Values estimated by a neural network (not calculations):

CMg6ScSi4Y8 [P-3m1, No. 164] | ML-DFT-r2SCAN | vibrational free energy at 100 K 32.2 meV per atom
selenium oxydifluoride [P2_1, No. 4] | ML-DFT-r2SCAN | α_h 6.8
Al12LaPd6 [R-3m, No. 166] | ML-DFT-r2SCAN | real part of the dielectric constant at a wavelength of 633 nm 1.2
In7La3Ni2 [Cmmm, No. 65] | ML-DFT-r2SCAN | 633 nm reflectance 55.0 %
La5PtZr2 [Pbam, No. 55] | ML-DFT-r2SCAN | DOS at the Fermi level (SOC included) 1.11 per eV per atom
AsKO4Sr [I-4, No. 82] | ML-DFT-r2SCAN | electron effective mass along c 0.51 m₀
yttrium oxide fluoride [P4/nmm, No. 129] | ML-DFT-r2SCAN | Θ_D from the first moment of the phonon DOS 572 K
SiSnSr [P2_13, No. 198] | ML-DFT-r2SCAN | mean sound velocity v_m 2.48 km/s
MnRu5Zr2 [P-4m2, No. 115] | ML-DFT-r2SCAN | electronic density of states at the Fermi level N(E_F) 0.84 per eV per atom
Zn2BiNbO6 [Cmc21] | ML-r²SCAN + SOC | conduction-band spin splitting 33.4 meV
Cs3F9Pb2Sr [P-3m1, No. 164] | ML-DFT-r2SCAN | Fröhlich polaron constant α of conduction electrons 6.4
BiLaPdZn2 [Imm2, No. 44] | ML-DFT-r2SCAN | VLT (10 nm film) 25.3 %
OPaRbS2 [P1, No. 1], temp. 300 K | ML-r²SCAN+rVV10 | frequency at which the normalised accumulated lattice thermal conductivity reaches 50% 35.7 1/cm
ZnIn2Te2S2 [C2] | ML-r²SCAN + SOC | conduction-band spin splitting 7.0 meV
F7Mn2Mo [C222_1, No. 20] | ML-r²SCAN+U shifted to the HSE06 gap | refractive index at 589 nm 1.58
In0.5Al0.125Ga0.375As0.6875P0.3125/AlAsP (37.5% P) interface, coherently strained to (110)-oriented GaP | ML-HSE06 + SOC | predicted bandgap of AlAs0.625P0.375 1.59 eV